These calculated values have been blurred a little, so none is exact

With approximate HSE06 hybrid DFT, we obtain for As on Te's site next to In on Cd's site in zinc-blende CdTe (space group F-43m) a complex binding energy (neutral defects, positive if bound) of 2.22 eV. With approximate HSE06 hybrid DFT, we obtain for F on N's site next to Mg on Ga's site in wurtzite GaN (space group P63mc) a complex binding energy (EF at midgap, positive if bound) of 1.55 eV. With approximate HSE06 hybrid DFT, we obtain for the Mg–O complex (Mg(Si)–O(C)) in 4H-SiC a complex binding energy ((Mg(Si)–O(C))′ from Mg(Si)′′ + O(C)•, positive if bound) of 2.87 eV. With approximate HSE06 hybrid DFT, we obtain for Lu on Hf's site next to Ti on Hf's site in monoclinic HfO2 (space group P21/c) a complex binding energy (Fermi level at the host's own trapped hole's level, positive if bound) of 0.14 eV. Calculations on the F–Mg complex (F(O)–Mg(Zn)) in wurtzite ZnO (space group P6_3mc) with approximate HSE06 hybrid DFT yield a complex binding energy ((F(O)–Mg(Zn))• from F(O)• + Mg(Zn)×, positive if bound) of 0.31 eV. Calculations on the Hf–N complex (Hf(Ga)–N(O)) in monoclinic Ga2O3 with approximate HSE06 hybrid DFT yield a complex binding energy ((Hf(Ga)–N(O))× from Hf(Ga)• + N(O)′, positive if bound) of 0.64 eV. Calculations on Zr on In's site next to interstitial F in bixbyite In2O3 (space group Ia-3) with approximate HSE06 hybrid DFT (remark: F_i can rearrange into a lower defect) yield a complex binding energy ((Zr(In)–F(i))× from Zr(In)• + F(i)′, positive if bound) of 0.54 eV. With approximate HSE06 hybrid DFT, we obtain for the C–K complex (C(O)–K(i)) in α-quartz SiO2 (space group P3_221) (remark: C_O–K_i(+2) may not be converged) a complex binding energy ((C(O)–K(i))•• from C(O)• + K(i)•, positive if bound) of -0.2 eV. Calculations on the Be–Si complex (Be(Ga)–Si(As)) in cubic GaAs with approximate HSE06 hybrid DFT yield a complex binding energy (EF at the CBM, positive if bound) of -0.77 eV. With approximate HSE06 hybrid DFT, we obtain for Ga on Zr's site next to a vacancy of O in monoclinic ZrO2 (space group P21/c) a complex binding energy ((Ga(Zr)–Vac(O))•• from Ga(Zr)× + Vac(O)••, positive if bound) of 0.71 eV. With approximate HSE06 hybrid DFT, we obtain for the vacancy–H complex (Vac(C)–H(i)) in diamond (C) a complex binding energy ((Vac(C)–H(i))′′ from Vac(C)′ + H(i)′, positive if bound) of 5.45 eV. With approximate HSE06 hybrid DFT, we obtain for the Al–Y complex (Al(Si)–Y(Hf)) in zircon-type HfSiO4 a complex binding energy (neutral defects, positive if bound) of -0.03 eV. Calculations on the P–P complex (P(Ge)–P(Ge)) in zinc-blende Si0.5Ge0.5 (an ordered alloy) with approximate HSE06 hybrid DFT (remark: P_Ge–P_Ge can rearrange into a lower defect) yield a complex binding energy ((P(Ge)–P(Ge))• from P(Ge)• + P(Ge)• + e⁻, positive if bound) of -0.61 eV. Calculations on the Ga–Sc complex (Ga(Hf)–Sc(Hf)) in ordered Hf0.5Zr0.5O2 (space group Pc) (an ordered alloy) with approximate HSE06 hybrid DFT yield a complex binding energy ((Ga(Hf)–Sc(Hf))′′ from Ga(Hf)′ + Sc(Hf)′, positive if bound) of -0.48 eV. Calculations on the Zr–vacancy complex (Zr(La)–Vac(O)) in hexagonal La2O3 with approximate HSE06 hybrid DFT yield a complex binding energy (EF at the CBM, positive if bound) of 0.65 eV. With approximate HSE06 hybrid DFT, we obtain for the O–vacancy complex (O(S)–Vac(W)) in tungstenite (WS2) (space group P6_3/mmc) a complex binding energy (EF at midgap, positive if bound) of 0.27 eV. Calculations on N on O's site next to a vacancy of O in rhombohedral LaAlO3 (space group R-3c) with approximate HSE06 hybrid DFT yield a complex binding energy (neutral defects, positive if bound) of 2.23 eV. With approximate HSE06 hybrid DFT, we obtain for the Mg–H complex (Mg(Ti)–H(i)) in rutile (TiO2) (remark: sensitive to the host's soft mode) a complex binding energy (EF at midgap, positive if bound) of 0.12 eV. With approximate HSE06 hybrid DFT, we obtain for F on O's site next to Si on Sc's site in cubic Sc2O3 (space group Ia-3) a complex binding energy (neutral defects, positive if bound) of 1.52 eV. Calculations on the As–Ga complex (As(Si)–Ga(Si)) in Si-I with approximate HSE06 hybrid DFT yield a complex binding energy (EF at midgap, positive if bound) of 1.28 eV. With approximate HSE06 hybrid DFT, we obtain for Hf on Y's site next to Zr on Y's site in cubic Y2O3 (space group Ia-3) a complex binding energy ((Hf(Y)–Zr(Y))•• from Hf(Y)• + Zr(Y)•, positive if bound) of -0.39 eV. Calculations on the N–P complex (N(O)–P(Si)) in zircon-type ZrSiO4 with approximate HSE06 hybrid DFT yield a complex binding energy ((N(O)–P(Si))•• from N(O)• + P(Si)•, positive if bound) of -0.67 eV. With approximate HSE06 hybrid DFT, we obtain for C on N's site next to a vacancy of N in wurtzite AlN (space group P63mc) a complex binding energy ((C(N)–Vac(N))× from C(N)′ + Vac(N)•, positive if bound) of 0.97 eV. Calculations on the C–Mg complex (C(N)–Mg(B)) in h-BN with approximate HSE06 hybrid DFT (remark: C_N–Mg_B(-1) has rearranged away from the named sites) yield a complex binding energy ((C(N)–Mg(B))′ from C(N)× + Mg(B)′, positive if bound) of 0.82 eV.